Crystal  Functional  Remark  Electron barrier [eV]
monolayer PbI$_{2}$/In (101)  ML-r2SCAN+rVV10 with HSE06 band edges  this method failed a lab check  -0.26
monolayer WSSe (Se side down)/Rh (111)  ML-r2SCAN+rVV10 with HSE06 band edges  this method failed a lab check  1.14
monolayer SnS2 on As(01-12)  ML-r2SCAN+rVV10 with HSE06 band edges  this method failed a lab check  0.22
monolayer h-BN/NiTe$_{2}$  ML-r2SCAN+rVV10 with HSE06 band edges  this method failed a lab check  3.41